1. a-Si-Sc-Mg-O-N (cation ratio Si:Sc:Mg = 49:28:23, N/(N+O) = 0.24): ML-DFT-r2SCAN (remark: a learned potential made the glass) energy of formation per atom -2.7 eV/atom
2. Ra3CaO5 (space group I4/mcm): ML-r²SCAN+U effective mass (holes) 1.9 m_e
3. ZnSe/Zn0.0625Mg0.9375S on Al0.375Ga0.625P(001): ML-HSE06 + SOC (remark: this method failed a lab check) conduction band step from ZnSe to Zn0.0625Mg0.9375S 0.3 eV
4. Ag(SO3)F (space group P-1), evaluated at temperature T = 300 K: ML-DFT-r2SCAN lattice thermal conductivity without isotope scattering 0.7 W/m-K
5. BiSbN2O2F12 (space group Pa-3), (110) facet, from the bulk band edges: ML-r²SCAN+rVV10 ionization potential (IP) 9.9 eV
6. SrLa2Al2O7 (space group I4/mmm), N on the O site: ML-r²SCAN with HSE06 band edges (remark: further charges may be stable) ε(1-/0) − Ev 1.9 eV
7. ErIr2Rh (space group P4/mmm), (212) facet: ML-DFT-PBEsol surface energy γ 2.2 J m-2
8. amorphous Al78Ge22 oxide: ML-r²SCAN+rVV10 (remark: a learned potential made the glass) mass density ρm 3.6 g/cm^3
9. a-Zn–Ge–Te (15 at.% Zn, 59 at.% Ge and 26 at.% Te): ML-r²SCAN with HSE06's shift (remark: a learned potential made the glass; this method failed a lab check) estimated optical band gap (Tauc) 0.5 eV
10. amorphous Ga92Ti8 oxide: ML-DFT-r2SCAN (remark: a learned potential made the glass) energy of formation per atom -2.3 eV/atom
11. Mg2Si (space group Fm-3m), Si monovacancy: ML-r²SCAN with HSE06 band edges (remark: further charges may be stable) ε(0/1+) − Ev 0.5 eV
12. a-B–Te–Se (43 at.% B, 12 at.% Te and 45 at.% Se): ML-r²SCAN+rVV10 (remark: a learned potential made the glass) tensile modulus 33 GPa
13. Zr2Te (space group C2/m), (20-1) surface: ML-DFT-r2SCAN work function Φ 3.6 eV
14. Ti6ZnAl3 (space group P21/m), (012) surface: ML-RPBE DFT-RPBE adsorption energy E_ads of N -2.7 eV
15. ScFe2Sn (space group I4/mmm), (213) facet: ML-RPBE DFT-RPBE adsorption energy E_ads of S -2.7 eV
16. ZrO2 (space group C2/m), (20-1) facet: ML-DFT-r2SCAN surface energy γ 0.9 J m-2
17. LuVO4 (space group I4_1/amd), Cr on the Lu site: ML-DFT-HSE06 (remark: further charges may be stable) ε(0/1+) − Ev 0.9 eV
18. amorphous tantalum aluminum boron oxide (Al/(Ta+Al+B) = 0.11, B/(Ta+Al+B) = 0.03): ML-r²SCAN with HSE06's shift (remark: a learned potential made the glass; this method failed a lab check) estimated optical band gap (Tauc) 4.7 eV
19. CsO2 (space group I-42d): ML-DFT-r2SCAN r2SCAN-BTE orientationally averaged lattice thermal conductivity at 300 K in the isotopically pure limit 0.8 W/m-K
20. LiCl (001)/Pt (001) interface: ML-r²SCAN+rVV10 with HSE06 band edges Schottky barrier to the conduction band 4.5 eV
21. NiPd4Au3 (space group I4/mmm), (101) surface: ML-DFT-r2SCAN work function Φ 5.0 eV
22. amorphous Te78Sc17Ti5 oxynitride with 17% N: an ML model of a learned potential ρ_mass 4.6 g/cm^3
23. Cu5Au6Ge (space group Cmmm), (130) facet: ML-DFT-PBEsol surface energy γ 1.2 J m-2
24. amorphous Ti0.6Nb0.4O2.2/InAlAs2 heterojunction: ML-r²SCAN with hybrid band edges (remark: a learned potential made the glass; this method failed a lab check) ΔEc (barrier for electrons) 0.4 eV
25. SnP7 (space group P2_1/c): ML-r²SCAN+rVV10, averaged at 300 K average hole effective mass 0.7 m_e
26. MgZnSn2As4 (space group I-4), Sc on the Mg site: ML-DD-RSH-CAM (remark: further charges may be stable) ε(0/1+) − Ev 1.1 eV
27. CsZnGaSe3 (space group Cm), migration of the Cs vacancy, ion charge: 1, path: the easiest: ML-HSE06 on a learned potential's paths activation energy for migration 0.6 eV
28. Y3Hf electrode on amorphous ZrO2: ML-DFT-r2SCAN (remark: a learned potential made the glass; this method failed a lab check) effective metal work function 3.6 eV
29. Rb2LaNbO5 (space group P21/c): ML-r²SCANh static dielectric constant 18
30. Fe2NiPd2Zn (space group Ibam): ML-DFT-r2SCAN estimated E_gap 0.0 eV
31. H solute in Al at 650 K: ML-DFT-r2SCAN Gibbs energy of GB segregation -0.2 eV
32. BaAg2Zn3 (space group P6/mmm): ML-DFT-r2SCAN ρ(300 K) 30 μΩ-cm